Estimates, from a fitted model

ML-estimated bandgap [eV]
Sn2AsPSe5 | 1.34
InAg(WSe4)2 | 1.13
Cd1.1Cu1.95Sn0.912Ge0.048S4 | 1.43
YbSmS3 | 1.77
Rb2Zn3PbS5 | 2.51
Ti0.7Ir0.3O2 | 1.02
Rb2CaCd2PdBr10 | 2.18
HgS0.92Se0.08 [No. 216] | 0.80
NaMn2SbSe4 | 1.29
Ni6AsS5F | 0.92
Ba2MgPb3O9 | 1.84
Ga1.95Zr0.05O3 | 5.07
Nb2PdSe2S4 | 0.76
TiSiB6 | 1.11
Mn0.046Ti0.874Ru0.92O4 | 0.78
Rb3Tb1.98C0.02DyTe6 | 2.07
Zn2PBr | 2.73
NaRe4O8 | 0.72
CdPr2S4 | 2.31
Cr2I4O13 | 2.41
LaMgSbO | 1.42
Ca2V2S3O13 [No. 14] | 2.43
Na2Al2GeSe6 | 2.75
Tl4CuI6 | 2.22